Predictions of a model fitted to DFT (not first-principles results).

- C₂MgTa (I4₁/amd): ML-r2SCAN, quasi-harmonic to first order mean linear thermal expansion at 300 K by r2SCAN 7.8 10⁻⁶/K
- amorphous Hf69Ga22Zn9 oxide: ML-r2SCAN+rVV10 (remark: a learned potential made the glass) formation energy -3.25 eV/atom
- zinc metatitanate (ZnTiO₃) (R3c): ML-HSE06 hybrid DFT estimated band gap 4.60 eV
- amorphous In₀.₇₆Hf₀.₂₁P₀.₀₃Ox: ML-r2SCAN+rVV10 (remark: a learned potential made the glass) formation energy -2.27 eV/atom
- Ac2MgFeO6 (C2/m), (100) surface, from the bulk band edges: ML-HSE06 hybrid DFT ionization energy 5.50 eV
- Br₈Fr₂SeSn₄ (I4/m): ML-HSEsol (remark: without LO-TO splitting) highest zone-center phonon frequency 187 cm-1
- Nb₄N₅ deposited on InGaP₂(001): ML-r2SCAN meta-GGA interface energy 1.47 J/m²
- amorphous SiO2/HfO2 with an oxide layer of 75% Ag and 25% Mo: ML-r2SCAN meta-GGA (remark: a learned potential made the glass; this method failed a lab check; the HfO2 is largely crystalline) threshold shift -0.859 V
- Fe₃GeN₂(201) surface (C2/m): ML-r2SCAN+rVV10 work function 4.65 eV
- amorphous Si₀.₉Sc₀.₁Ox: an ML model of a learned potential density 2.27 g/cm³
- BiErO₅Ti (Pbca): ML-HSE06 hybrid DFT (remark: 4f levels left out) estimated band gap 4.14 eV
- R32 Ni₃S₂(213̄1) on P6̄m2 MoC(112̄0), fit 3: ML-r2SCAN+rVV10 (remark: this method failed a lab check) work of separation 2.92 J/m²
- NiO₆SiW (Pna2₁): ML-r2SCAN+U bulk modulus 198 GPa
- CrP2 (P-3m1): ML-r2SCAN+rVV10 (remark: without LO-TO splitting) highest zone-center phonon frequency 457 cm-1
- La2Sc3Ag3Pt5 (Cmcm), (110) surface: ML-RPBE adsorption energy of H by RPBE -0.39 eV
- amorphous Al₂O₃ covered by crystalline IrNb: ML-r2SCAN meta-GGA (remark: a learned potential made the glass; this method failed a lab check) effective work function 4.39 eV
- amorphous Se₀.₅Ge₀.₃₂S₀.₁₈: an ML model of a learned potential density 3.55 g/cm³
- amorphous Ge₀.₄₉Se₀.₂₈Sb₀.₂₃: ML-r2SCAN meta-GGA (remark: a learned potential made the glass) static dielectric constant 27.0
- Fe5SiMoAs5 (Cmmm): ML-r2SCAN meta-GGA phonon-limited resistivity at 300 K 67 μΩ cm
- B₂CaHfO₆ (R3̄), Cr_Hf center: ML-r2SCAN with HSE06 band edges (remark: further charges may be stable) transition level above valence band (0/-1) 2.41 eV
- ZrSiSe/ZrNCl monolayer junction: ML-r2SCAN+rVV10 with HSE06 band edges (remark: this method failed a lab check) electron barrier 0.37 eV
- CsO₈PaV₂ (P3̄m1), Csᵢ center: ML-HSE06 hybrid DFT (remark: further charges may be stable) transition level above valence band (+1/0) 3.57 eV
- amorphous Al₀.₈Hf₀.₁₁Sr₀.₀₉Ox: ML-r2SCAN+rVV10 (remark: a learned potential made the glass) Young's modulus 137 GPa
- P6₃/mmc MoTe₂(0001) on Fm3̄m RbBr(100): ML-r2SCAN+rVV10 (remark: this method failed a lab check) work of separation 0.22 J/m²
- Pnma YF3(101) on Fm-3m RbI(100): ML-r2SCAN+rVV10 with HSE06 band edges valence offset (film less substrate) -4.49 eV
- Ag₂GdInO₄ (P3̄m1), Gd_In center: ML-HSE06 hybrid DFT (remark: further charges may be stable) transition level above valence band (0/-1) 2.70 eV
- HfPd₆Zn₅(111) surface (Cmmm): ML-r2SCAN meta-GGA work function 4.39 eV
- MnP-structured PtSi(210) covered by Pd(111): ML-r2SCAN+rVV10 (remark: this method failed a lab check) work of separation 3.50 J/m²
- Ac₃K₂O₁₂RbTi₃(110) surface (C2/c), from the bulk band edges: ML-r2SCAN meta-GGA ionization energy 4.75 eV
- KNb₂Se₅ (Cmcm), neutral v_Se center, Se-rich: ML-r2SCAN meta-GGA formation energy 1.70 eV
- amorphous HfO₂ covered by IrRh: ML-r2SCAN meta-GGA (remark: a learned potential made the glass) unrelaxed work of separation 1.77 J/m²
- AlSb₄Y₃(131) surface (Cmmm): ML-r2SCAN+rVV10 surface energy 0.71 J/m2